Approximate values from a learned model for possibly hypothetical materials (not calculations).

* Ag (111) deposited on RuO2 (101): ML-r²SCAN+rVV10 (remark: this method failed a lab check) work of separation 1.31 J/m²
* Re (0001) deposited on MoB2 (10−14): ML-r²SCAN+rVV10 (remark: this method failed a lab check) work of separation 4.45 J/m²
* CuZn (110) deposited on Sn-ended SrSnO3 (010): ML-r²SCAN+rVV10 (remark: this method failed a lab check) work of separation 1.51 J/m²
* Sb (0001) deposited on Sc2O3 (110): ML-r²SCAN+rVV10 (remark: this method failed a lab check) work of separation 0.42 J/m²